Neural-network predictions for materials that may not exist:

Ru5Al6 in P4; ML-r2SCAN meta-GGA; rigidity modulus 107 GPa
a-Y0.46La0.33Si0.21Ox; ML-r2SCAN meta-GGA (remark: a learned potential made the glass); form. energy -3.47 eV/atom
MgAl2Te4 in bilayer form; ML-r2SCAN+rVV10 (remark: this method failed a lab check); work of separation 0.226 J/m^2
HfTl8Si4O14 in P-1, no. 2; ML-r2SCAN meta-GGA; optical dielectric constant calculated with r2SCAN 4.40